| Compound | Theory | Remark | Formation energy per atom [eV/atom] |
|---|---|---|---|
| amorphous Nb48K28C24 oxide | ML-r2SCAN+rVV10 | a learned potential made the glass | -2.6 |